Estimated by a model fitted to DFT

surrogate r2SCAN+rVV10 predicts that Pnma LaFeO3(110) on P42/mnm SnO2(101) has a W_sep of 2.05 J m⁻².
surrogate r2SCAN+rVV10 predicts that Pbcn FeAl3Si2(110) on P6/mmm YCu5(10-10) has a W_sep of 2.75 J m⁻².
surrogate r2SCAN+rVV10 gives a NaRhO2 (10-14) (R-3m)/TiO2 (110) (P42/mnm) junction a W_sep of 1.07 J m⁻².
surrogate r2SCAN+rVV10 predicts that R-3m PtCoO2(01-12) on Pbam Y4C5(010) has a W_sep of 2.62 J m⁻².